According to ML-r2SCAN, a (001)-oriented surface of N24 Ta7 Ti9 in C2 has a specific surface energy of 1.33 J/m2. At the ML-r2SCAN level, Ca3 O12 Ra2 Si3 Sr1 in I$\bar{4}$2d shows an effective mass of electrons of 0.44 m_0. At the ML-r2SCAN level, Au7 Pt2 Y2 in C2/m shows a formation energy of -0.60 eV per atom. According to ML-r²SCAN+rVV10, Ba3 N1 S1 in P2$_1$/c has a predicted bandgap energy of 0.00 eV. According to ML-r²SCAN+rVV10, the (001) surface of HfFeSe2Te4 in Pm has a specific surface energy of 0.17 J/m2. According to ML-r2SCAN, Au1 Bi1 Li1 in P6$_3$/mmc has an incompressibility of 54 GPa. At the ML-r2SCAN level, Mg7U6Al21Ni15 in P-62m shows a bare plasma frequency ω$_{pl}$ of 1.71 eV. At the ML-r2SCAN level, Ni9 Sn2 Zr1 in P4/mmm shows a formation energy of -0.24 eV per atom. At the ML-r²SCAN+rVV10 with HSE06 band edges level, the H interstitial (H$_\text{i}$) in S3 Ti1 in P2$_1$/m (at the defect's most favorable μ limit) (remark: further charges may be stable) shows a defect formation energy with E$_F$ halfway between the VBM and CBM of 1.44 eV. According to ML-r²SCAN with HSE06 band edges, F vacancy in SrBF5 in C2/c (remark: further charges may be stable) has a (0/+1) thermodynamic transition level above the valence band edge of 7.13 eV. According to ML-r²SCAN with HSE06's shift, Si$_{17.8}$Al$_{11.9}$Mg$_{9.3}$B$_{3.4}$O$_{36.8}$N$_{20.7}$ glass (remark: a learned potential made the glass; this method failed a lab check) has a predicted optical band gap (Tauc) of 5.10 eV. At the ML-r²SCAN+rVV10 with HSE06 band edges level, a trigonal SrGeTeO$_6$(0001)/hexagonal MoSe$_2$(0001) stack shows a valence band offset ΔE$_v$ (positive if lower in MoSe$_2$) of -0.70 eV. At the ML-r2SCAN level, Ag1 Co1 F6 in Pca2$_1$ (remark: without LO-TO splitting) shows a maximum zone-center phonon frequency (no LO-TO splitting) of 634 cm-1. At the ML-r²SCAN+rVV10 with HSE06 band edges level, a tetragonal Ga$_2$Te$_5$(121)/cubic KCl(100) stack shows a valence band offset ΔE$_v$ (positive if lower in KCl) of 2.20 eV. At the ML-r2SCAN level, Ca1 K2 Nb2 O7 in I4/mmm (T/K = 300) shows a lattice contribution to thermal conductivity in the isotopically pure limit of 3.5 W/m·K. According to ML-r²SCAN+U, Mn2 Ni1 O24 P6 Ti3 in P1 has an incompressibility of 136 GPa.